{"formula": "Ni₂In₃ deposited on Si(110)", "xc": "ML-r²SCAN with HSE06 band edges", "remark": "this method failed a lab check", "Ec − EF at the interface [eV]": 0.6}
{"formula": "PdTe₂ deposited on diamond(110)", "xc": "ML-r²SCAN with HSE06 band edges", "remark": "this method failed a lab check", "Ec − EF at the interface [eV]": 3.8}
{"formula": "ErPt₃ deposited on AlN(0001)", "xc": "ML-r²SCAN with HSE06 band edges", "remark": "this method failed a lab check; 4f levels left out", "Ec − EF at the interface [eV]": 2.9}
{"formula": "TaNi₂Ga deposited on Si(001)", "xc": "ML-r²SCAN with HSE06 band edges", "remark": "this method failed a lab check", "Ec − EF at the interface [eV]": 0.5}
{"formula": "V₂AlC deposited on GaN(101̄0)", "xc": "ML-r²SCAN with HSE06 band edges", "remark": "this method failed a lab check", "Ec − EF at the interface [eV]": 0.7}
{"formula": "ZrNi₃ deposited on InGaP₂(110)", "xc": "ML-r²SCAN with HSE06 band edges", "remark": "this method failed a lab check", "Ec − EF at the interface [eV]": 0.8}
{"formula": "CuS₂ deposited on Si(001), with segregated Be", "xc": "ML-r²SCAN with HSE06 band edges", "remark": "this method failed a lab check", "Ec − EF at the interface [eV]": 0.3}
{"formula": "Nb₃Te deposited on 3C-SiC(001)", "xc": "ML-r²SCAN with HSE06 band edges", "remark": "this method failed a lab check", "Ec − EF at the interface [eV]": 0.4}
{"formula": "Er₃Si₅ deposited on β-Ga₂O₃(010)", "xc": "ML-r²SCAN with HSE06 band edges", "remark": "this method failed a lab check; 4f levels left out", "Ec − EF at the interface [eV]": 0.0}
{"formula": "PdCoO₂ deposited on AlGaN₂(0001̄)", "xc": "ML-r²SCAN with HSE06 band edges", "remark": "this method failed a lab check", "Ec − EF at the interface [eV]": 2.7}
{"formula": "PtIn₂ deposited on Cd₂SeTe(001)", "xc": "ML-r²SCAN with HSE06 band edges", "remark": "this method failed a lab check", "Ec − EF at the interface [eV]": 0.0}
{"formula": "WSi₂ deposited on β-Ga₂O₃(100)", "xc": "ML-r²SCAN with HSE06 band edges", "remark": "this method failed a lab check", "Ec − EF at the interface [eV]": 0.5}
{"formula": "Mo3Os on ZnO(10-10)", "xc": "ML-r²SCAN with HSE06 band edges", "remark": "this method failed a lab check", "Ec − EF at the interface [eV]": 0.0}
{"formula": "TiGe₂ deposited on 3C-SiC(001)", "xc": "ML-r²SCAN with HSE06 band edges", "remark": "this method failed a lab check", "Ec − EF at the interface [eV]": 0.3}
{"formula": "VAu₂ deposited on GaSb(001)", "xc": "ML-r²SCAN with HSE06 band edges", "remark": "this method failed a lab check", "Ec − EF at the interface [eV]": 0.5}
{"formula": "TaPd2 on 4H-SiC(0001)", "xc": "ML-r²SCAN with HSE06 band edges", "remark": "this method failed a lab check", "Ec − EF at the interface [eV]": 1.4}